* ZrIn2Ge2Rh9Au4 [P4/mmm]: ML-r²SCAN compressional wave velocity 4.68 km/s
* BaGaPtP2 [I-4m2]: ML-r²SCAN compressional wave velocity 4.03 km/s
* Ce4Bi2AsSe [P2/m]: ML-r2SCAN+rVV10 compressional wave velocity 3.73 km/s
* Tm4Lu2Te2SO18 [P1]: ML-r²SCAN compressional wave velocity 4.99 km/s
* Zn6Pd5Cu [P-1]: ML-r²SCAN compressional wave velocity 4.67 km/s
* Th3Cr7N11 [C2221]: ML-r²SCAN compressional wave velocity 6.61 km/s
* C10H12Br4N2Pb [C2/m]: ML-r2SCAN+rVV10 compressional wave velocity 2.95 km/s
* Nb2PdZn3 [P63/mmc]: ML-r²SCAN compressional wave velocity 5.46 km/s
* Ti2NiPtAl2 [P-6m2]: ML-r²SCAN compressional wave velocity 5.51 km/s
* AgMnTeO4 [Imma]: ML-r2SCAN+U compressional wave velocity 4.85 km/s
* Ta2AlZn3CrNi2Pt3 [R3m]: ML-r²SCAN compressional wave velocity 4.57 km/s
* BiSb2 [Cm]: ML-r2SCAN+rVV10 compressional wave velocity 2.92 km/s
* Tl14Mn2O9 [P-3]: ML-r2SCAN+U compressional wave velocity 2.07 km/s
* Zr3NiCdAuZn3 [P-6]: ML-r²SCAN compressional wave velocity 4.72 km/s
* Zr3TiSn2C2 [P3m1]: ML-r²SCAN compressional wave velocity 6.05 km/s
* BaIrNiAl5 [Imm2]: ML-r²SCAN compressional wave velocity 4.87 km/s